Estimates for ideal, clean interfaces

ML-estimated r2SCAN+rVV10 gives ZrGe(001) (Pnma) on a SrTl(100) (Pm-3m) substrate a work of separation per unit area of 1.5 J m⁻².
ML-estimated r2SCAN+rVV10 gives P4132 Nb3Al2C(100) on Fm-3m LaTe(100) a work of separation per unit area of 1.7 J m⁻².
ML-estimated r2SCAN+rVV10 gives WC(10-11) (P-6m2) on a NbSe2(0001) (P63/mmc) substrate a work of separation per unit area of 1.9 J m⁻².
ML-estimated r2SCAN+rVV10 predicts that Ni3B(010) (Pnma) on a K3Sb(0001) (P63/mmc) substrate (remark: this method failed a lab check: work of separation) has a work of separation per unit area of 1.2 J m⁻².
ML-estimated r2SCAN+rVV10 gives P63/mmc C(0001) on Pm-3m VTc(110) a work of separation per unit area of 1 J m⁻².
ML-estimated r2SCAN+rVV10 predicts that V(110) (Im-3m) on a Ca4Sb2O(001) (I4/mmm) substrate (remark: this method failed a lab check: work of separation) has a work of separation per unit area of 1.5 J m⁻².
ML-estimated r2SCAN+rVV10 gives Rb2Te(111) (Fm-3m) on a MoSe2(0001) (P63/mmc) substrate a work of separation per unit area of 0.3 J m⁻².
ML-estimated r2SCAN+rVV10 gives Hf5Te4(110) (I4/m) on a Cu(111) (Fm-3m) substrate a work of separation per unit area of 1.7 J m⁻².
ML-estimated r2SCAN+rVV10 predicts that Fm-3m HfN(100) on Pm-3m HoTl(110) has a work of separation per unit area of 2 J m⁻².
ML-estimated r2SCAN+rVV10 predicts that PbTe(100) (Fm-3m) on a MgCl2(0001) (P-3m1) substrate has a work of separation per unit area of 0.2 J m⁻².
ML-estimated r2SCAN+rVV10 gives Au(110) (Fm-3m) on a LiZn(100) (Fd-3m) substrate a work of separation per unit area of 2.5 J m⁻².
ML-estimated r2SCAN+rVV10 predicts that Fm-3m Pb(111) on P42/mnm TiO2(100) (remark: this method failed a lab check: work of separation) has a work of separation per unit area of 0.5 J m⁻².
ML-estimated r2SCAN+rVV10 gives a Re(0001)/Zr-terminated SrZrO3(101) stack (remark: this method failed a lab check: a work of adhesion's change between two substrates) an interface separation energy of 1.5 J m⁻².
ML-estimated r2SCAN+rVV10 predicts that Ca2Ge(001) (Pnma) on a NbBO4(110) (I41/amd) substrate has a work of separation per unit area of 1.6 J m⁻².
ML-estimated r2SCAN+rVV10 predicts that ZrSiSe(001) (P4/nmm) on a TaN(10-10) (P-6m2) substrate has a work of separation per unit area of 0.4 J m⁻².
ML-estimated r2SCAN+rVV10 gives I4/mcm Ta2Ni(110) on P42/mnm SnO2(101) (remark: this method failed a lab check: work of separation) a work of separation per unit area of 4.7 J m⁻².